{"compound": "GdNb3Bi3I3O12", "space_group": "P-42m, No. 111", "method": "ML-r²SCAN+rVV10", "effective mass of electrons [m0]": 0.58}
{"compound": "VOF2", "space_group": "P1", "method": "ML-r²SCAN+U", "effective mass of electrons [m0]": 4.4}
{"compound": "Sr2Ti2Mn2Ge2O13", "space_group": "P212121, No. 19", "method": "ML-r²SCAN", "effective mass of electrons [m0]": 5.6}
{"compound": "CsRb4LiO2Se", "space_group": "P4/mmm, No. 123", "method": "ML-r²SCAN+rVV10", "effective mass of electrons [m0]": 0.43}
{"compound": "Li23CuHf12O36", "space_group": "C2, No. 5", "method": "ML-r²SCAN", "effective mass of electrons [m0]": 1.61}
{"compound": "MgTlInBr2Cl2", "space_group": "C2/m, No. 12", "method": "ML-r²SCAN+rVV10", "effective mass of electrons [m0]": 0.63}
{"compound": "Fr2AgF4", "space_group": "Cmce, No. 64", "method": "ML-r²SCAN", "effective mass of electrons [m0]": 2.8}
{"compound": "Cs2TeI4Cl2", "space_group": "I4/mmm", "method": "ML-r²SCAN+rVV10", "effective mass of electrons [m0]": 0.39}